Ag$_2$Al$_2$TeSe$_3$ (C2), point defect H$_\text{i}$ / ML-r2SCAN, against HSE06's band edges / defect's deepest level, from the nearer band edge: 0.94 eV
MgZn$_2$Se$_3$ (Fdd2), point defect Bi$_\text{i}$ / ML-r2SCAN, against HSE06's band edges / defect's deepest level, from the nearer band edge: 1.03 eV
BSbC$_2$N$_2$ (C2), point defect Ni$_\text{Sb}$ / ML-r2SCAN, against HSE06's band edges / defect's deepest level, from the nearer band edge: 0.68 eV
K3BiO (C2/m), interstitial H / ML-r2SCAN+rVV10, against HSE06's band edges / defect's deepest level, from the nearer band edge: 0.395 eV
Li$_4$In$_4$Te$_9$O$_2$ (Cc), point defect H$_\text{i}$ / ML-r2SCAN+rVV10, against HSE06's band edges / defect's deepest level, from the nearer band edge: 0.411 eV
InAlN$_2$ (Pna2$_1$), point defect C$_\text{N}$ / ML-r2SCAN, against HSE06's band edges / defect's deepest level, from the nearer band edge: 1.27 eV
SrLaAlGeO$_6$ (R3), point defect Cd$_\text{i}$ / ML-r2SCAN, against HSE06's band edges / defect's deepest level, from the nearer band edge: 1.60 eV
KNaCu6S4 (Cm), P on S's site / ML-r2SCAN+rVV10, against HSE06's band edges / defect's deepest level, from the nearer band edge: 0.310 eV
ZnGaPS (R3m), point defect Pd$_\text{Zn}$ / ML-r2SCAN, against HSE06's band edges / defect's deepest level, from the nearer band edge: 1.08 eV
Te$_2$S$_5$ (Pbcn), point defect As$_\text{Te}$ / ML-r2SCAN, against HSE06's band edges / defect's deepest level, from the nearer band edge: 0.63 eV
Zr$_3$O$_3$N$_2$ (Cmcm), point defect B$_\text{N}$ / ML-r2SCAN, against HSE06's band edges / defect's deepest level, from the nearer band edge: 1.82 eV
CuCd$_2$AlTe$_4$ (I$\bar{4}$2m), point defect Zn$_\text{i}$ / ML-r2SCAN, against HSE06's band edges / defect's deepest level, from the nearer band edge: 0.68 eV
MgGeO$_3$ (Cmcm), point defect H$_\text{i}$ / ML-r2SCAN, against HSE06's band edges / defect's deepest level, from the nearer band edge: 0.434 eV
KSi$_2$P$_3$ (C2/c), point defect Cu$_\text{Si}$ / ML-r2SCAN, against HSE06's band edges / defect's deepest level, from the nearer band edge: 0.76 eV
Ca$_3$Al$_3$SbSi$_2$O$_{14}$ (P321), point defect H$_\text{i}$ / ML-r2SCAN, against HSE06's band edges / defect's deepest level, from the nearer band edge: 1.50 eV
Ag$_2$MgGeS$_4$ (I$\bar{4}$), point defect Zn$_\text{i}$ / ML-r2SCAN, against HSE06's band edges / defect's deepest level, from the nearer band edge: 0.91 eV
MgSiO$_3$ (P2$_1$/c), point defect Li$_\text{i}$ / ML-r2SCAN, against HSE06's band edges / defect's deepest level, from the nearer band edge: 0.99 eV
MgBeGeO$_4$ (P4$_1$22), point defect Au$_\text{i}$ / ML-r2SCAN, against HSE06's band edges / defect's deepest level, from the nearer band edge: 1.68 eV
Li$_6$ZnO$_4$ (P4$_2$/nmc), point defect N$_\text{O}$ / ML-r2SCAN+rVV10, against HSE06's band edges / defect's deepest level, from the nearer band edge: 2.47 eV
SiO2 (P3221), interstitial Cu / ML-r2SCAN, against HSE06's band edges / defect's deepest level, from the nearer band edge: 1.84 eV
SnS$_2$ (P6$_3$mc), vanadium atom occupying a Sn lattice site / ML-r2SCAN+rVV10, against HSE06's band edges / defect's deepest level, from the nearer band edge: 0.91 eV
Ag2CdGeTe3Se (Cm), interstitial Cu / ML-r2SCAN+rVV10, against HSE06's band edges / defect's deepest level, from the nearer band edge: 0.116 eV
AlPTe$_3$ (P$\bar{3}$1m), point defect H$_\text{i}$ / ML-r2SCAN+rVV10, against HSE06's band edges / defect's deepest level, from the nearer band edge: 0.303 eV
YGdAl$_2$O$_6$ (Pmmm), point defect Ni$_\text{i}$ / ML-r2SCAN, against HSE06's band edges / defect's deepest level, from the nearer band edge: 2.87 eV